Estimates from a network trained on simulations for real and hypothetical materials

Within ML-r²SCAN+rVV10 with HSE06 band edges, cubic TiN (100)/rhombohedral RbLaSe2 (0001) (remark: this method failed a lab check) is found to have an electron barrier of 2.5 eV. cubic LaPd3 (111)/zircon-type GdVO4 (110) was studied in ML-r²SCAN+rVV10 with HSE06 band edges (remark: this method failed a lab check; 4f levels left out), where its electron barrier equals 0.4 eV. Within ML-r²SCAN+rVV10 with HSE06 band edges, cubic LaPb3 (110)/monoclinic Ga2Se3 (010), fit 2 (remark: this method failed a lab check) is found to have an electron barrier of 0.7 eV. Within ML-r²SCAN+rVV10 with HSE06 band edges, P4/nmm PaAs2(001) on I4/mmm Ba2ZrO4(001) (remark: this method failed a lab check) is found to have an electron barrier of 2.0 eV. Within ML-r²SCAN+rVV10 with HSE06 band edges, bcc Na (110)/rock-salt MgO (100) (remark: this method failed a lab check) is found to have an electron barrier of 2.4 eV. rock-salt LaBi (100)/cubic ZnGa2O4 (100), fit 2 was studied in ML-r²SCAN+rVV10 with HSE06 band edges (remark: this method failed a lab check), where its electron barrier equals 0.4 eV. Pnma PtGe(011) on I4/mmm BaO2(110), fit 4 was studied in ML-r²SCAN+rVV10 with HSE06 band edges (remark: this method failed a lab check), where its electron barrier equals 1.5 eV. hexagonal AuSn (0001)/cubic ZnS (110) was studied in ML-r²SCAN+rVV10 with HSE06 band edges (remark: this method failed a lab check), where its electron barrier equals 1.7 eV. Within ML-r²SCAN+rVV10 with HSE06 band edges, R32 Ni3Se2(10-11) on P-1 HfZrO4(101) [baddeleyite (-101)] (remark: this method failed a lab check) is found to have an electron barrier of 2.1 eV. pyrite-type PdSb2 (100)/cubic SrTiO3 (110) was studied in ML-r²SCAN+rVV10 with HSE06 band edges (remark: this method failed a lab check), where its electron barrier equals 0.4 eV. Within ML-r²SCAN+rVV10 with HSE06 band edges, hexagonal Cr2AlC (0001)/tetragonal ZnGeP2 (110) (remark: this method failed a lab check) is found to have an electron barrier of 0.9 eV. hexagonal NbN (10-11)/cubic PbTe (100) was studied in ML-r²SCAN+rVV10 with HSE06 band edges (remark: this method failed a lab check), where its electron barrier equals -0.4 eV. Within ML-r²SCAN+rVV10 with HSE06 band edges, Pm-3m ZrRu(110) on Pnma TaVO5(100) (remark: this method failed a lab check) is found to have an electron barrier of 0.1 eV. α-Ti3AlC2 (0001)/cubic Si (111) was studied in ML-r²SCAN+rVV10 with HSE06 band edges (remark: this method failed a lab check), where its electron barrier equals 0.4 eV. Within ML-r²SCAN+rVV10 with HSE06 band edges, orthorhombic Hf3AlN (001)/tetragonal CuInSe2 (110) (remark: this method failed a lab check) is found to have an electron barrier of -0.2 eV. P-62m Pt2Ge(10-10) on P63/mmc BN(0001) was studied in ML-r²SCAN+rVV10 with HSE06 band edges (remark: this method failed a lab check), where its electron barrier equals 3.3 eV.